{"compound": "Al0.6875Ga0.3125As/In0.0625Al0.625Ga0.3125As on In0.375Al0.625As(001)", "method": "ML-HSE06 + spin-orbit coupling", "remark": "this method failed a lab check", "hole barrier from the first layer into the second [eV]": 0.0}
{"compound": "Pa2As", "space_group": "I4/mcm", "system": "(110) surface", "method": "an ML model of the study of adsorption in HSE06+D4 (starting from r²SCAN's structures)", "adsorption energy of H by HSE06+D4 [eV]": -0.9}
{"compound": "K₆Na₃GaSb₄", "space_group": "P6₃/mmc", "system": "Mg_{Ga}", "method": "ML-r²SCAN+rVV10 with HSE06 band edges", "remark": "further charges may be stable", "transition level above valence band (0/-1) [eV]": 0.6}
{"compound": "SiScOxNy glass (Si:Sc = 94:6, O:N = 82:18)", "method": "ML-r²SCAN", "remark": "a learned potential made the glass", "formation energy [eV/atom]": -2.5}
{"compound": "CaAc₂O₄", "space_group": "C2/c", "system": "Ca_{Ac}, in the growth environment that most promotes this defect", "method": "ML-r²SCAN with HSE06 band edges", "remark": "further charges may be stable", "formation energy with Fermi level in mid gap [eV]": -0.2}
{"compound": "SrAu₂Cl₈", "space_group": "I422", "method": "ML-HSE", "estimated band gap [eV]": 2.7}
{"compound": "Ti₂IrPtZn₂Mg₂", "space_group": "Pc", "method": "ML-r²SCAN", "bulk modulus [GPa]": 131}
{"compound": "CeGe₃O₈ (11-2)", "space_group": "P-1", "method": "ML-r²SCAN", "ionization energy [eV]": 7.5}